Sr2Mg2Si6Ni2Ag (P-3m1) | ML-DFT (r2SCAN) | spectral reflectance R(λ) at 450 nm: 45.5 %
Ir₁₇Sc₃Y₃La₄ (Cmcm, No. 63) | ML-DFT (r2SCAN) | spectral reflectance R(λ) at 450 nm: 56.9 %